Machine-learning estimates, not calculations

- HfO2 (Pca21), vacancy on the O sublattice and the Hf-on-O substitution side by side: ML-estimated HSE06 binding energy, neutral complex from neutral partners 1.27 eV
- wurtzite GaN (P63mc), nearest-neighbor pair of an O interstitial and a Sc atom occupying a Ga site: ML-predicted HSE06 (remark: shallow levels aren't counted) transition level above valence band (+1/0) 0.32 eV
- 4H-SiC, Ga on the C sublattice and an extra N atom between lattice sites side by side: ML-estimated HSE06 (remark: shallow levels aren't counted) (-1/-2) level measured from the valence band maximum 2.63 eV
- monoclinic Ga2O3, 1NN complex of the Fe-on-Ga substitution with the Mn-on-Ga substitution: ML-estimated HSE06 binding energy of the +1 complex 0.11 eV
- wurtzite AlN (P63mc), Ta on Al's site next to interstitial vanadium (V, which isn't a vacancy): ML-predicted HSE06 hybrid DFT (remark: shallow levels aren't counted) transition level above valence band (+5/+4) 0.67 eV
- monoclinic ZrO2, Si_Zr-N_i complex: ML-HSE06 (remark: shallow levels aren't counted) location of ε(+1/-1) above the valence band edge 2.66 eV
- α-Al2O3, O vacancy and substitutional Sc on the Al site on neighbouring sites: ML-HSE06 (remark: shallow levels aren't counted) ε(-2/-3) referenced to the valence band edge 7.9 eV
- α-quartz SiO2, Sb(i)^+5: ML-estimated r2SCAN migration energy 1.68 eV
- HfZrO4 (Pc), nearest-neighbour configuration of substitutional Na on the Hf site and the Ge-on-Hf substitution, an ordered alloy: surrogate HSE06 (remark: shallow levels aren't counted) transition level above valence band (-1/-3) 1.76 eV